| Crystal | Functional | Remark | Change in threshold voltage [V] |
|---|---|---|---|
| stack with a mixed oxide of aluminum (75%) and barium (25%) between amorphous SiO₂ and amorphous HfO₂ | ML-r2SCAN meta-GGA | a learned potential made the glass; this method failed a lab check; the HfO2 is largely crystalline | -0.402 |
| stack with a mixed oxide of barium (50%) and tantalum (50%) between amorphous SiO₂ and amorphous HfO₂ | ML-r2SCAN meta-GGA | a learned potential made the glass; this method failed a lab check; the HfO2 is largely crystalline | -0.784 |
| stack with a mixed oxide of lanthanum (75%) and protactinium (25%) between amorphous SiO₂ and amorphous HfO₂ | ML-r2SCAN meta-GGA | a learned potential made the glass; this method failed a lab check; the HfO2 is largely crystalline | -0.466 |
| stack with a mixed oxide of cesium (75%) and europium (25%) between amorphous SiO₂ and amorphous HfO₂ | ML-r2SCAN meta-GGA | a learned potential made the glass; this method failed a lab check; the HfO2 is largely crystalline | -1.865 |
| amorphous SiO2/HfO2 with an oxide layer of 50% Lu and 50% Ce | ML-r2SCAN meta-GGA | a learned potential made the glass; this method failed a lab check; the HfO2 is largely crystalline | -0.371 |
| amorphous SiO2/HfO2 with an oxide layer of 75% U and 25% Pm | ML-r2SCAN meta-GGA | a learned potential made the glass; this method failed a lab check; the HfO2 is largely crystalline | -0.233 |
| stack with a mixed oxide of bismuth (75%) and phosphorus (25%) between amorphous SiO₂ and amorphous HfO₂ | ML-r2SCAN meta-GGA | a learned potential made the glass; this method failed a lab check; the HfO2 is largely crystalline | -0.710 |
| stack with a mixed oxide of indium (50%) and samarium (50%) between amorphous SiO₂ and amorphous HfO₂ | ML-r2SCAN meta-GGA | a learned potential made the glass; this method failed a lab check; the HfO2 is largely crystalline | -0.321 |
| a-SiO₂/(Nb,Sn)Ox/a-HfO₂ (interlayer with Nb:Sn = 50:50 and 3.6×10¹⁴ cations cm⁻²) | ML-r2SCAN meta-GGA | a learned potential made the glass; this method failed a lab check; the HfO2 is largely crystalline | -0.159 |
| stack with a mixed oxide of cerium (75%) and tantalum (25%) between amorphous SiO₂ and amorphous HfO₂ | ML-r2SCAN meta-GGA | a learned potential made the glass; this method failed a lab check; the HfO2 is largely crystalline | -0.473 |
| stack with a mixed oxide of lead (75%) and cesium (25%) between amorphous SiO₂ and amorphous HfO₂ | ML-r2SCAN meta-GGA | a learned potential made the glass; this method failed a lab check; the HfO2 is largely crystalline | -1.329 |
| amorphous SiO2/HfO2 with an oxide layer of 50% Ce and 50% Tm | ML-r2SCAN meta-GGA | a learned potential made the glass; this method failed a lab check; the HfO2 is largely crystalline | -0.381 |
| stack with a mixed oxide of germanium (75%) and lithium (25%) between amorphous SiO₂ and amorphous HfO₂ | ML-r2SCAN meta-GGA | a learned potential made the glass; this method failed a lab check; the HfO2 is largely crystalline | -0.387 |
| stack with a mixed oxide of titanium (75%) and uranium (25%) between amorphous SiO₂ and amorphous HfO₂ | ML-r2SCAN meta-GGA | a learned potential made the glass; this method failed a lab check; the HfO2 is largely crystalline | -0.181 |
| a-SiO₂/a-HfO₂ (Na oxide layer) | ML-r2SCAN meta-GGA | a learned potential made the glass; this method failed a lab check; the HfO2 is largely crystalline | -1.634 |
| a-SiO₂/(Ba,W)Ox/a-HfO₂ (interlayer with Ba:W = 50:50 and 10.9×10¹⁴ cations cm⁻²) | ML-r2SCAN meta-GGA | a learned potential made the glass; this method failed a lab check; the HfO2 is largely crystalline | -0.815 |
| amorphous SiO2/HfO2 with an oxide layer of 75% Ho and 25% U | ML-r2SCAN meta-GGA | a learned potential made the glass; this method failed a lab check; the HfO2 is largely crystalline | -0.231 |
| amorphous SiO2/HfO2 with an oxide layer of 75% Sr and 25% Te | ML-r2SCAN meta-GGA | a learned potential made the glass; this method failed a lab check; the HfO2 is largely crystalline | -1.024 |
| stack with a mixed oxide of polonium (75%) and carbon (25%) between amorphous SiO₂ and amorphous HfO₂ | ML-r2SCAN meta-GGA | a learned potential made the glass; this method failed a lab check; the HfO2 is largely crystalline | -0.958 |
| stack with a mixed oxide of silver (50%) and strontium (50%) between amorphous SiO₂ and amorphous HfO₂ | ML-r2SCAN meta-GGA | a learned potential made the glass; this method failed a lab check; the HfO2 is largely crystalline | -1.169 |
| stack with a mixed oxide of magnesium (75%) and zirconium (25%) between amorphous SiO₂ and amorphous HfO₂ | ML-r2SCAN meta-GGA | a learned potential made the glass; this method failed a lab check; the HfO2 is largely crystalline | -0.279 |
| amorphous SiO2/HfO2 with an oxide layer of 50% Ac and 50% Ce | ML-r2SCAN meta-GGA | a learned potential made the glass; this method failed a lab check; the HfO2 is largely crystalline | -0.540 |
| stack with a mixed oxide of actinium (75%) and germanium (25%) between amorphous SiO₂ and amorphous HfO₂ | ML-r2SCAN meta-GGA | a learned potential made the glass; this method failed a lab check; the HfO2 is largely crystalline | -0.531 |
| stack with a mixed oxide of niobium (50%) and tin (50%) between amorphous SiO₂ and amorphous HfO₂ | ML-r2SCAN meta-GGA | a learned potential made the glass; this method failed a lab check; the HfO2 is largely crystalline | -0.159 |
| stack with a mixed oxide of gallium (50%) and lanthanum (50%) between amorphous SiO₂ and amorphous HfO₂ | ML-r2SCAN meta-GGA | a learned potential made the glass; this method failed a lab check; the HfO2 is largely crystalline | -0.357 |
| amorphous SiO2/HfO2 with an oxide layer of 75% Gd and 25% W | ML-r2SCAN meta-GGA | a learned potential made the glass; this method failed a lab check; the HfO2 is largely crystalline | -0.310 |
| stack with a mixed oxide of indium (75%) and praseodymium (25%) between amorphous SiO₂ and amorphous HfO₂ | ML-r2SCAN meta-GGA | a learned potential made the glass; this method failed a lab check; the HfO2 is largely crystalline | -0.291 |
| stack with a mixed oxide of indium (75%) and cesium (25%) between amorphous SiO₂ and amorphous HfO₂ | ML-r2SCAN meta-GGA | a learned potential made the glass; this method failed a lab check; the HfO2 is largely crystalline | -0.736 |
| stack with a mixed oxide of carbon (50%) and gadolinium (50%) between amorphous SiO₂ and amorphous HfO₂ | ML-r2SCAN meta-GGA | a learned potential made the glass; this method failed a lab check; the HfO2 is largely crystalline | -0.480 |
| a-SiO₂/(B,Mg)Ox/a-HfO₂ (interlayer with B:Mg = 50:50 and 10.9×10¹⁴ cations cm⁻²) | ML-r2SCAN meta-GGA | a learned potential made the glass; this method failed a lab check; the HfO2 is largely crystalline | -0.281 |
| stack with a mixed oxide of beryllium (50%) and molybdenum (50%) between amorphous SiO₂ and amorphous HfO₂ | ML-r2SCAN meta-GGA | a learned potential made the glass; this method failed a lab check; the HfO2 is largely crystalline | -0.020 |
| stack with a mixed oxide of holmium (50%) and indium (50%) between amorphous SiO₂ and amorphous HfO₂ | ML-r2SCAN meta-GGA | a learned potential made the glass; this method failed a lab check; the HfO2 is largely crystalline | -0.225 |